a-SiTeS (atomic ratio Si:Te:S = 27:8:65) by an ML model of a learned potential → density 2.00 g/cm³
AlMn<sub>2</sub>ZrB<sub>4</sub> in P6<sub>3</sub>/mmc, #194, (11-20) surface plane by ML-r²SCAN → work function 4.19 eV
Hf<sub>2</sub>BiLaO<sub>7</sub> in P4<sub>3</sub>, #78, Bi vacancy (v<sub>Bi</sub>) diffusion, ion charge: 3, path: the easiest by ML-r2SCAN on a learned potential's paths → migration barrier 3.06 eV
Ga<sub>2</sub>CaSiN<sub>4</sub> in I-42m, #121, Ca vacancy (v<sub>Ca</sub>) diffusion, ion charge: 2, path: the easiest by ML-r2SCAN on a learned potential's paths → migration barrier 1.45 eV
Ba0.5Sr0.5ZrO3/BaTiO3 on Ba0.5Sr0.5HfO3(001) by an ML model of a dielectric-dependent hybrid + SOC (remark: this method failed a lab check) → hole barrier from the first layer into the second -0.85 eV
Pb<sub>3</sub>Hf<sub>2</sub>PrRbSe<sub>11</sub> in Cmc2<sub>1</sub>, #36 by ML-r2SCAN+rVV10 → energy of formation -1.16 eV per atom
GaAs(110) contacted by Hf<sub>2</sub>Ga<sub>3</sub> by ML-r2SCAN with HSE06 band edges (remark: this method failed a lab check) → electron barrier 0.51 eV
Mn<sub>2</sub>Y<sub>2</sub>Si<sub>5</sub> homobilayer by ML-r2SCAN+rVV10 (remark: this method failed a lab check) → work of separation 0.397 J/m²
a-Al–Ca–Si–O–N (23.4 at.% Al, 13.4 at.% Ca, 6.5 at.% Si, 47 at.% O and 9.6 at.% N) by ML-r2SCAN+rVV10 (remark: a learned potential made the glass) → Young's modulus 112 GPa
HgCdF4 in P4/mmm, (101) surface by ML-r2SCAN+rVV10 → surface energy 0.61 J/m²
antiperovskite BiMg<sub>3</sub>N, (110) surface plane by ML-r²SCAN → ionization potential 3.44 eV
CuSiPS in R3m, #160 by ML-r²SCAN (remark: without LO-TO splitting) → top optical phonon 555 cm⁻¹
Ti2PdPt in Cmmm by ML-r²SCAN → energy of formation -0.77 eV per atom
YCu5 on InAlAs2(110) by ML-r²SCAN → interface energy 0.25 J/m²
CoZr in Pm-3m, #221, (310) surface plane by ML-r²SCAN → work function 3.60 eV
K6AlAs2 in Ibam by ML-HSE → predicted band gap 0.00 eV
Tc<sub>16</sub>CoZn<sub>2</sub>Mn<sub>4</sub> in I4/mmm, #139 by ML-r²SCAN → energy of formation 0.00 eV per atom
Si(110) contacted by TiP by ML-r2SCAN with HSE06 band edges (remark: this method failed a lab check) → electron barrier 0.40 eV
interface of β-AlGaO<sub>3</sub> with β-Ga<sub>2</sub>O<sub>3</sub> (substrate: β-AlIn<sub>0.25</sub>Ga<sub>0.75</sub>O<sub>3</sub>(−201)) by an ML model of a dielectric-dependent hybrid + SOC (remark: this method failed a lab check) → hole barrier from the first layer into the second -0.19 eV
TiHf<sub>3</sub>O<sub>8</sub> in P-1, #2, substitutional Ni impurity at the Ti site by ML-r2SCAN with HSE06 band edges (remark: further charges may be stable) → transition level above valence band (0/-1) 1.47 eV
Ca6PuNi14Ru3C5 in C2/m by ML-r²SCAN → resistivity at 300 K 73 μΩ cm
a-Ti–Si–O–N (18.5 at.% Ti, 15.7 at.% Si, 60.5 at.% O and 5.3 at.% N) by an ML model of a learned potential → density 3.18 g/cm³
Ce<sub>2</sub>CdS<sub>4</sub> in C2/m, #12 by ML-r2SCAN+rVV10 → hole mass 25.3 m_e
InP(100) contacted by ZrB<sub>2</sub> by ML-r²SCAN → interface energy 1.28 J/m²
interface of GaAs with Zn<sub>0.625</sub>Cd<sub>0.375</sub>S<sub>0.8125</sub>Se<sub>0.1875</sub> (substrate: ZnSe(110)) by ML-HSE06 + SOC (remark: this method failed a lab check) → hole barrier from the first layer into the second 1.38 eV
InHgSeI in P3m1, #156 by ML-r2SCAN+rVV10 → energy of formation -0.43 eV per atom
Mo<sub>2</sub>MgS<sub>7</sub> in P2<sub>1</sub>/c, #14 by an ML model of an optimally tuned hybrid with spin-orbit coupling → predicted band gap 2.22 eV
As2O5 in P4/n, neutral O vacancy, O-rich by ML-r²SCAN → defect formation energy 2.04 eV
c-BN(110) contacted by Tl by ML-r²SCAN → interface energy 3.49 J/m²
a-Zr–Hf–Y–O (15.4 at.% Zr, 13.4 at.% Hf, 5.5 at.% Y and 65.8 at.% O) by ML-r²SCAN (remark: a learned potential made the glass) → static dielectric constant 21.4
Ag2Li14Pb3O14 in Immm, Cl on O's site by ML-DD-RSH-CAM (remark: further charges may be stable) → transition level above valence band (+1/0) 2.85 eV
SnZn<sub>2</sub>Cs<sub>4</sub>SiTe<sub>8</sub> in P-42m, #111 by ML-r2SCAN+rVV10 → bulk modulus 21.1 GPa